Values estimated by a neural network for real and hypothetical materials (not calculations)

Calculations on a film of LaSF(101) on Sr2Si(001) with ML-r2SCAN+rVV10 (remark: this method failed a lab check) yield a work of separation of 0.97 J m-2.

With ML-r2SCAN+rVV10, we obtain for a film of RuAl(110) on SrCaGe(100) (remark: this method failed a lab check) a work of separation of 1.63 J m-2.

With ML-r2SCAN+rVV10, we obtain for a film of NbIr3(100) on AlSb(111)A, fit 3 (remark: this method failed a lab check) a work of separation of 3.58 J m-2.

With ML-r2SCAN+rVV10, we obtain for a film of LiC(011) on t-ZrO2(100) (remark: this method failed a lab check) a work of separation of 1.25 J m-2.

Calculations on a film of Ir(100) on InGaSb2(001) [zincblende (100)] with ML-r2SCAN+rVV10 (remark: this method failed a lab check) yield a work of separation of 3.22 J m-2.

Calculations on a film of TiSb2(112) on CoCr2O4(111) with ML-r2SCAN+rVV10 (remark: this method failed a lab check) yield a work of separation of 1.65 J m-2.

With ML-r2SCAN+rVV10, we obtain for a film of KCl(100) on RbHoSe2(10-11) (remark: this method failed a lab check) a work of separation of 0.22 J m-2.

With ML-r2SCAN+rVV10, we obtain for a film of ZrOS(100) on Ca2AsI(10-14) (remark: this method failed a lab check) a work of separation of 1.37 J m-2.

With ML-r2SCAN+rVV10, we obtain for a film of Ti(10-11) on Sr3P4(110) (remark: this method failed a lab check) a work of separation of 2.86 J m-2.

With ML-r2SCAN+rVV10, we obtain for a film of AlGaAs2(100) [zincblende (110)] on CuAl2(101) (remark: this method failed a lab check) a work of separation of 1.50 J m-2.

Calculations on a film of TiSi2(010) [Cmcm] on GaSb(110) with ML-r2SCAN+rVV10 (remark: this method failed a lab check) yield a work of separation of 1.58 J m-2.

With ML-r2SCAN+rVV10, we obtain for R-3m Bi2Se3(0001) on R-3c NaNO3(10-14) (remark: this method failed a lab check) a work of separation of 0.17 J m-2.